Within ML-r²SCAN with HSE06 band edges, LaH₂ in contact with GaN(10-10) (remark: this method failed a lab check) is found to have an n-type Schottky barrier of 0.82 eV.